Estimates for ideal, clean interfaces

Formula  Method  Remark  W$_{sep}$ [J m⁻²]
P63/mmc C(0001) on P213 RhSi(111)  ML-predicted r2SCAN+rVV10  -  0.69
ZnF$_{2}$ (100)/SrIn$_{2}$O$_{4}$ (001) interface  ML-predicted r2SCAN+rVV10  -  1.9
CrB$_{4}$ (001)/La$_{4}$Ti$_{3}$O$_{12}$ (0001) interface  ML-predicted r2SCAN+rVV10  this method failed a lab check: work of separation  1.4
CuSe$_{2}$ (001)/Cu$_{2}$CdSiS$_{4}$ (010) interface  ML-predicted r2SCAN+rVV10  this method failed a lab check: work of separation  0.62
Ti$_{2}$AlC (0001)/PrBr$_{3}$ (11$\bar{2}$0) interface  ML-predicted r2SCAN+rVV10  this method failed a lab check: work of separation  1.27
Cmmm Ta5B6(010) on Fm-3m Rh2P(110)  ML-predicted r2SCAN+rVV10  -  4.46
Cu$_{2}$SiSe$_{3}$ (010)/InSb (100) interface  ML-predicted r2SCAN+rVV10  -  0.52
Cu$_{2}$GeTe$_{3}$ (101)/TiRe (111) interface  ML-predicted r2SCAN+rVV10  -  3.49
PdAs$_{2}$ (110)/Ta$_{2}$Se$_{3}$ (10$\bar{1}$) interface  ML-predicted r2SCAN+rVV10  -  0.57
P63/mcm Mn5Ge3(10-10) on Fm-3m PbS(100)  ML-predicted r2SCAN+rVV10  this method failed a lab check: work of separation  1.01
Ac (111)/CaH$_{2}$ (001) interface  ML-predicted r2SCAN+rVV10  this method failed a lab check: work of separation  1.04
CuZn (110)–Al-ended Ta$_{2}$AlC (0001) (211 MAX type) interface  ML-predicted r2SCAN+rVV10  this method has passed no lab check, and failed one on pairs that react  2.82